Estimated by a model fitted to DFT

compound, symmetry, system, theory, remark, result
m-HfO2, -, N_O substitution next to a Mn atom at an interstitial site, ML-HSE06, shallow levels aren't counted, ε(+3/+2) above the valence band maximum 1.56 eV
h-BN, P63/mmc, 1NN complex of Ga at a site normally held by N with Mg occupying one B site, ML-predicted HSE06, shallow levels aren't counted, transition level above valence band (0/-1) 3.78 eV